| formula | space group | method | result |
|---|---|---|---|
| trigonal Y2LuCu6 | P-3m1 | ML-r2SCAN | interband ε_2 at 5 eV 5.8 |
| monoclinic Li6Ge2O7 | P21/c | ML-r²SCAN and HSE06 | total IR intensity 7397 km/mol |